Output of a DFT surrogate for known or invented materials:

With ML-r²SCAN+U shifted to the HSE06 gap, we obtain for triclinic Ca2FeAl2Ge4BO16 (P-1) an ideal solar cell efficiency η (thickness L = 0.5 μm, direct absorption) of 0.0 %. With ML-r²SCAN shifted to the HSE06 gap, we obtain for orthorhombic Sr2NiO4 (Pnma) an ideal solar cell efficiency η (thickness L = 0.5 μm, direct absorption) of 18.2 %. With ML-r²SCAN+U shifted to the HSE06 gap, we obtain for monoclinic NaMgSn2(HPO4)2(PO4) (C2/c) an ideal solar cell efficiency η (thickness L = 0.5 μm, direct absorption) of 0.1 %. Calculations on triclinic Na2Li4Cr3O9 (P1) with ML-r²SCAN+U shifted to the HSE06 gap yield an ideal solar cell efficiency η (thickness L = 0.5 μm, direct absorption) of 4.5 %. With ML-r²SCAN shifted to the HSE06 gap, we obtain for tetragonal SiSnO3 (I4/mcm) an ideal solar cell efficiency η (thickness L = 0.5 μm, direct absorption) of 1.8 %. With ML-r²SCAN shifted to the HSE06 gap, we obtain for monoclinic Pr2(AlO3)F3 (P21/c) an ideal solar cell efficiency η (thickness L = 0.5 μm, direct absorption) of 0.0 %. Calculations on monoclinic CdInPuCl6 (C2) with ML-r²SCAN+U+rVV10 shifted to the HSE06 gap yield an ideal solar cell efficiency η (thickness L = 0.5 μm, direct absorption) of 0.8 %. Calculations on trigonal RbPbScF6 (P-31c) with ML-r²SCAN+rVV10 shifted to the HSE06 gap yield an ideal solar cell efficiency η (thickness L = 0.5 μm, direct absorption) of 0.0 %. Calculations on triclinic C24H32N6O2Cr4 (P-1) with ML-r²SCAN+rVV10 shifted to the HSE06 gap yield an ideal solar cell efficiency η (thickness L = 0.5 μm, direct absorption) of 4.4 %. With ML-r²SCAN+rVV10 shifted to the HSE06 gap, we obtain for tetragonal FrHgP (P4/nmm) an ideal solar cell efficiency η (thickness L = 0.5 μm, direct absorption) of 18.8 %. Calculations on monoclinic Y2Be3B6O15 (Cc) with ML-r²SCAN+rVV10 shifted to the HSE06 gap yield an ideal solar cell efficiency η (thickness L = 0.5 μm, direct absorption) of 0.0 %. Calculations on orthorhombic CH4GaBr3 (Pnma) with ML-r²SCAN shifted to the HSE06 gap with spin–orbit coupling yield an ideal solar cell efficiency η (thickness L = 0.5 μm, direct absorption) of 0.0 %. With ML-r²SCAN shifted to the HSE06 gap, we obtain for cubic ZrFeRuSi (F-43m) an ideal solar cell efficiency η (thickness L = 0.5 μm, direct absorption) of 27.1 %. Calculations on triclinic TlAg2OsCl8 (P-1) with ML-r²SCAN+rVV10 shifted to the HSE06 gap yield an ideal solar cell efficiency η (thickness L = 0.5 μm, direct absorption) of 27.5 %. With ML-r²SCAN shifted to the HSE06 gap, we obtain for monoclinic PbTa2O6 (C2/c) an ideal solar cell efficiency η (thickness L = 0.5 μm, direct absorption) of 0.0 %. Calculations on monoclinic In3SbSe3 (P21/c) with ML-r²SCAN shifted to the HSE06 gap yield an ideal solar cell efficiency η (thickness L = 0.5 μm, direct absorption) of 27.5 %. Calculations on triclinic InTcBr4 (P-1) with ML-r²SCAN+rVV10 shifted to the HSE06 gap yield an ideal solar cell efficiency η (thickness L = 0.5 μm, direct absorption) of 27.2 %. With ML-r²SCAN+rVV10 shifted to the HSE06 gap, we obtain for orthorhombic Ba5Se4Te (Immm) an ideal solar cell efficiency η (thickness L = 0.5 μm, direct absorption) of 5.7 %. Calculations on cubic SrCeReH6 (F-43m) with ML-r²SCAN shifted to the HSE06 gap yield an ideal solar cell efficiency η (thickness L = 0.5 μm, direct absorption) of 3.3 %. Calculations on triclinic O36H26N8 (P-1) with ML-r²SCAN+rVV10 shifted to the HSE06 gap yield an ideal solar cell efficiency η (thickness L = 0.5 μm, direct absorption) of 0.3 %. Calculations on monoclinic Rb4Cu4NiPd3Se20 (Cm) with ML-r²SCAN shifted to the HSE06 gap yield an ideal solar cell efficiency η (thickness L = 0.5 μm, direct absorption) of 27.8 %. Calculations on KNiYSi2O7 (P21/c) with ML-r²SCAN shifted to the HSE06 gap yield an ideal solar cell efficiency η (thickness L = 0.5 μm, direct absorption) of 0.0 %. Calculations on monoclinic La2Si2O7 (P21/m) with ML-r²SCAN shifted to the HSE06 gap yield an ideal solar cell efficiency η (thickness L = 0.5 μm, direct absorption) of 0.0 %. Calculations on Rb4H2BrCl (P2/m) with ML-r²SCAN+rVV10 shifted to the HSE06 gap yield an ideal solar cell efficiency η (thickness L = 0.5 μm, direct absorption) of 0.0 %. Calculations on monoclinic BaGa2Te2Se2 (P21/c) with ML-r²SCAN+rVV10 shifted to the HSE06 gap yield an ideal solar cell efficiency η (thickness L = 0.5 μm, direct absorption) of 8.1 %. With ML-r²SCAN+rVV10 shifted to the HSE06 gap, we obtain for cubic Cs2TlSbCl6 (Fm-3m) an ideal solar cell efficiency η (thickness L = 0.5 μm, direct absorption) of 23.4 %. With ML-r²SCAN shifted to the HSE06 gap, we obtain for Li2BaGaF6 (R-3) an ideal solar cell efficiency η (thickness L = 0.5 μm, direct absorption) of 0.1 %. Calculations on orthorhombic SrAl2S4 (Cccm) with ML-r²SCAN shifted to the HSE06 gap with spin–orbit coupling yield an ideal solar cell efficiency η (thickness L = 0.5 μm, direct absorption) of 0.0 %. Calculations on LaTaP4S5Cl8 (Cm) with ML-r²SCAN shifted to the HSE06 gap with spin–orbit coupling yield an ideal solar cell efficiency η (thickness L = 0.5 μm, direct absorption) of 10.8 %. With ML-r²SCAN shifted to the HSE06 gap with spin–orbit coupling, we obtain for orthorhombic SrBiCuTe3 (Pnma) an ideal solar cell efficiency η (thickness L = 0.5 μm, direct absorption) of 18.8 %. With ML-r²SCAN+rVV10 shifted to the HSE06 gap, we obtain for trigonal Na3I2Br (P-3m1) an ideal solar cell efficiency η (thickness L = 0.5 μm, direct absorption) of 0.1 %. With ML-r²SCAN+rVV10 shifted to the HSE06 gap, we obtain for CsMgSb (P4/nmm) an ideal solar cell efficiency η (thickness L = 0.5 μm, direct absorption) of 19.4 %.